Estimated by a model fitted to DFT

ML-HSE06 predicts that F at an interstitial site in the first coordination shell of a single Nb atom replacing Hf in HfO2 in Pca21 (remark: shallow levels aren't counted) has a -4/-5 charge-state transition energy above the VBM of 5.92 eV.
ML-estimated HSE06 predicts that the Br_O-Ga_O pair in theta-Al2O3 in C2/m (remark: shallow levels aren't counted) has a +6/+4 thermodynamic level (from VBM) of 0.79 eV.
estimated HSE06 hybrid DFT predicts that P on C's site next to vanadium (V, which isn't a vacancy) on Si's site in 3C-SiC in F-43m (remark: shallow levels aren't counted) has a transition level above valence band (+1/0) of 1.42 eV.
ML-HSE06 predicts that the V_Zr-V_Zr pair in HfZrO4 in Pc (an ordered alloy) (remark: shallow levels aren't counted) has a transition level above valence band (-2/-3) of 2.01 eV.